Ba2OsI6 [Fm-3m] by ML-r²SCAN => electron band mass 0.74 m0
RbScRhF₅ [I2₁2₁2₁, #24] by ML-r²SCAN => electron band mass 4.0 m0
MgBiBr₄Cl [C2/m, #12] by ML-r2SCAN+rVV10 => electron band mass 0.79 m0
ordered Ba₂LaSi₀.₅Ge₀.₅Te₃S₃ [P2₁/c, #14] by ML-r2SCAN+rVV10 => electron band mass 0.63 m0